Estimates for ideal, clean interfaces

We ran ML-estimated r2SCAN+rVV10 on Immm Li2PdO2(001) on I-4 ZnIn2Se4(100) and found that its work of separation is 0.28 J/m².
We ran ML-estimated r2SCAN+rVV10 on P4/mbm Mo3B2(110) on F-43m AlP(110) (remark: this method failed a lab check: work of separation) and found that its work of separation is 3.08 J/m².
When P4/mmm CoPt(001) on Pm-3m PrHg(111) is calculated with ML-estimated r2SCAN+rVV10, the work of separation is 3.7 J/m².
When Fm-3m Co2FeAl(111) on Pm-3m HoRh(110) is calculated with ML-estimated r2SCAN+rVV10, the work of separation is 3.65 J/m².
When the orthorhombic Sb2S3(100)/cubic LaAlO3(110) interface is calculated with ML-estimated r2SCAN+rVV10, the work of separation is 0.69 J/m².
When the tetragonal HgCdTe2(001) [zincblende (100)]/hexagonal BN(0001) interface is calculated with ML-estimated r2SCAN+rVV10, the work of separation is 0.3 J/m².
We ran ML-estimated r2SCAN+rVV10 on the tetragonal CrO2(101)/cubic MgAu(110) interface and found that its work of separation is 2.32 J/m².
We ran ML-estimated r2SCAN+rVV10 on P4/mbm Nb3B2(111) on Pm-3m Ti3InN(110) and found that its work of separation is 4.69 J/m².
When the hexagonal Cd(0001)/trigonal MgO2H2(0001) interface is calculated with ML-estimated r2SCAN+rVV10 (remark: this method failed a lab check: work of separation), the work of separation is 0.32 J/m².
We ran ML-estimated r2SCAN+rVV10 on the orthorhombic perovskite NaMgF3(010)/hexagonal MgTe(11-20) interface and found that its work of separation is 0.73 J/m².
We ran ML-estimated r2SCAN+rVV10 on Cmcm HfGe2(010) on Pnma PtGe(001) and found that its work of separation is 2.45 J/m².
When the orthorhombic perovskite-structured SrHfO3(001)/Re(0001) interface is calculated with ML-estimated r2SCAN+rVV10 (remark: this method failed a lab check: a work of adhesion's change between two substrates), the work of separation is 1.62 J/m².
We ran ML-estimated r2SCAN+rVV10 on the rock-salt NdSb(100)/cubic MgTe2(100) interface (remark: this method failed a lab check: work of separation) and found that its work of separation is 0.62 J/m².
When La(001) on LaScO3(010) (orthorhombic perovskite structure) is calculated with ML-estimated r2SCAN+rVV10 (remark: this method failed a lab check: a work of adhesion's change between two substrates), the work of separation is 2.07 J/m².
When the hexagonal NbN(10-11)/hexagonal PtSn(10-11) interface is calculated with ML-estimated r2SCAN+rVV10, the work of separation is 3.14 J/m².
When the orthorhombic CuTe(001)/orthorhombic SrSn(001) interface is calculated with ML-estimated r2SCAN+rVV10, the work of separation is 0.55 J/m².
When the rhombohedral Bi(0001)/rhombohedral NaYS2(0001) interface is calculated with ML-estimated r2SCAN+rVV10 (remark: this method failed a lab check: work of separation), the work of separation is 0.31 J/m².
We ran ML-estimated r2SCAN+rVV10 on the tetragonal MnGa(001)/PbFCl-type LaSF(001) interface (remark: this method failed a lab check: work of separation) and found that its work of separation is 1.85 J/m².
When the B-terminated rhombohedral MoB2-structured MoB2(0001)/La(111) interface is calculated with ML-estimated r2SCAN+rVV10 (remark: this method has passed no lab check, and failed one on pairs that react), the work of separation is 3.9 J/m².
When the hexagonal Hf(10-10)/hexagonal Co(10-10) interface is calculated with ML-estimated r2SCAN+rVV10, the work of separation is 4.45 J/m².
We ran ML-estimated r2SCAN+rVV10 on the InSe(0001) (P63/mmc)/hexagonal MnTe(0001) interface and found that its work of separation is 0.28 J/m².
We ran ML-estimated r2SCAN+rVV10 on the cubic YH2(111)/tetragonal Pt3Ge(101) interface and found that its work of separation is 2.78 J/m².
When the cubic ZrOS(100)/TiSi2-type RuAl2(001) interface is calculated with ML-estimated r2SCAN+rVV10, the work of separation is 1.81 J/m².
We ran ML-estimated r2SCAN+rVV10 on P-6m2 TaN(11-20) on Fm-3m MgS(100) (remark: this method failed a lab check: work of separation) and found that its work of separation is 1.38 J/m².